Estimated by a model fitted to DFT

Within surrogate r²SCAN+rVV10, Al2O3(100) [C2/m]/ZnAl2O4(100) [Fd-3m] is found to have a work of separation of 1.3 J/m².

Cr(100) [Im-3m]/NbB(001) [Cmcm] was studied in surrogate r²SCAN+rVV10, where its work of separation equals 4.3 J/m².